Values estimated by a neural network (not calculations).

Formula, Symmetry, Theory, Real part of the dielectric function at 633 nm
La6Bi6Sb8IrPd3, "P-62m, No. 189", ML-r²SCAN+rVV10, 3.2